These calculated values have been blurred a little, so none is exact.

The binding energy for neutral defects (positive = bound) for Be on B's site next to interstitial H in cubic BAs (F-43m), according to approximate HSE06 hybrid DFT, is 1.82 eV.
As for Al on Ge's site next to Hf on Ge's site in α-quartz GeO2 (P3121), the binding energy for neutral defects (positive = bound) with approximate HSE06 hybrid DFT comes out at 0.2 eV.
Next is the Cl_Se–H_i complex in zincblende ZnSe, where approximate HSE06 hybrid DFT puts the binding energy for neutral defects (positive = bound) at about 2.04 eV.
For the Al_Ga–Si_Ga complex in monoclinic Ga2O3, we find the approximate HSE06 hybrid DFT binding energy for neutral defects (positive = bound) to be about 0.1 eV.
In the approximate HSE06 hybrid DFT description of the C_N–H_i complex in hexagonal GaN, the binding energy for neutral defects (positive = bound) is 3.6 eV.
The approximate HSE06 hybrid DFT binding energy for neutral defects (positive = bound) for the La_Zr–La_Zr complex in zircon-type ZrSiO4 is about 0.12 eV.
Question: For Ge on Si's site next to P on Si's site in beta-Si3N4 (P63/m), what is the binding energy for neutral defects (positive = bound) in approximate HSE06 hybrid DFT? Answer: about 0.07 eV.
The entry for N on O's site next to Si on Hf's site in HfZrO4 (Pc, an ordered alloy) records the approximate HSE06 hybrid DFT binding energy for neutral defects (positive = bound) as 0.4 eV.
The binding energy for neutral defects (positive = bound) that approximate HSE06 hybrid DFT assigns to Sn on Zn's site next to a vacancy of O in wurtzite ZnO (P63mc) is 1.0 eV.
Property: binding energy for neutral defects (positive = bound); system: the C_O–Fe_Ga complex in monoclinic Ga2O3; approximate HSE06 hybrid DFT value: about 0.17 eV.
The approximate HSE06 hybrid DFT number for the binding energy for neutral defects (positive = bound) of the F_C–N_i complex in 4H-SiC (P6_3mc, #186) (remark: F_C–N_i can rearrange into a lower defect; N_i can rearrange into a lower defect) is about 3.11 eV.
Estimated binding energy for neutral defects (positive = bound) for the Sc_Al–Y_Al complex in wurtzite AlN (approximate HSE06 hybrid DFT): 0.00 eV.
For the B_C–H_i complex in zincblende SiC, the binding energy for neutral defects (positive = bound) expected from approximate HSE06 hybrid DFT is about 3.37 eV.
The predicted binding energy for neutral defects (positive = bound) for Sc on Ga's site next to a vacancy of N in wurtzite GaN (P63mc), using approximate HSE06 hybrid DFT, is about 0.61 eV.
